Surrogate-model predictions

a film of PrPt2(110) [Fd-3m] on NaI(110) [Fm-3m] was studied in surrogate r2SCAN+rVV10 (remark: this method failed a lab check: work of separation), where its work of separation equals 0.74 J/m².
Within surrogate r2SCAN+rVV10, a film of W(100) [Pm-3n] on InBi(001) [P4/nmm] is found to have a work of separation of 2.52 J/m².
a film of BaSrTi2O6(110) [I4mm] [perovskite (100)] on PtP2(100) [Pa-3] was studied in surrogate r2SCAN+rVV10, where its work of separation equals 1.51 J/m².
a film of Co(10-11) [P6_3/mmc] on MgBr2(0001) [P-3m1] was studied in surrogate r2SCAN+rVV10 (remark: this method failed a lab check: work of separation), where its work of separation equals 0.24 J/m².
Within surrogate r2SCAN+rVV10, Fm-3m Li2S(110) on P42/mnm SnO2(110) is found to have a work of separation of 0.85 J/m².
a film of BiAlO3(11-20) [R3c] on CdSe(110) [F-43m] was studied in surrogate r2SCAN+rVV10, where its work of separation equals 0.79 J/m².
Within surrogate r2SCAN+rVV10, a film of PtCoO2(11-20) [R-3m] on PdHg(111) [P4/mmm] is found to have a work of separation of 1.95 J/m².
Within surrogate r2SCAN+rVV10, a film of ZnAl2O4(110) [Fd-3m] on AlAs(110) [F-43m] is found to have a work of separation of 1.69 J/m².